Machine-learning estimates, not calculations

- cubic Sc2O3 [Ia-3], Ti on Sc's site next to interstitial F: ML-predicted HSE06 (remark: shallow levels aren't counted) ε(0/-1) − E$_v$ 4.28 eV
- beta-Ga2O3 [C2/m], Ge on Ga's site next to interstitial Co: ML-predicted HSE06 binding energy (positive if bound) for neutral defects -0.2 eV
- monoclinic HfO$_2$, copper hopping between interstitial positions, charge state -1: ML-r²SCAN migration barrier 1.95 eV
- hafnon (HfSiO$_4$), complex formed by a silicon vacancy and a gallium dopant on a hafnium site: surrogate HSE06 (remark: shallow levels aren't counted) ε(0/-1) − E$_v$ 1.28 eV
- zincblende ZnSe, gallium hopping between interstitial positions, charge state +1: estimated r²SCAN migration barrier 0.99 eV
- 4H-SiC [P63mc], P on Si's site next to a vacancy of C: ML-predicted HSE06 (remark: shallow levels aren't counted) ε(+2/+1) − E$_v$ 0.97 eV
- indium gallium zinc oxide (InGaZnO$_4$) [No. 10], complex formed by a zirconium dopant on a zinc site and a germanium dopant on a zinc site, ordered alloy phase: ML-predicted HSE06 binding energy (positive if bound) for neutral defects -0.71 eV
- zincblende ZnS [No. 216], complex formed by a tantalum dopant on a zinc site and a gallium dopant on a zinc site: estimated HSE06 (remark: shallow levels aren't counted) ε(+2/+1) − E$_v$ 2.46 eV
- antiferrodistortive SrTiO$_3$, complex formed by carbon in an interstitial position and a silver dopant on a strontium site: ML-HSE06 binding energy (positive if bound) for neutral defects 3.18 eV
- α-Al2O3 [R-3c], C on O's site next to interstitial Na: ML-HSE06 binding energy (positive if bound) for C$_{O}$[-2] + Na$_{i}$[+1] -> (C$_{O}$-Na$_{i}$)[-1] 1.68 eV
- zincblende GaP [No. 216], complex formed by nitrogen in an interstitial position and manganese in an interstitial position: ML-estimated HSE06 binding energy (positive if bound) for Mn$_{i}$[+2] + N$_{i}$[0] -> (Mn$_{i}$-N$_{i}$)[+2] 1.08 eV
- Si$_2$N$_2$O [No. 36], complex formed by a manganese dopant on a silicon site and a barium dopant on a silicon site: ML-predicted HSE06 (remark: shallow levels aren't counted) ε(-1/-2) − E$_v$ 2.94 eV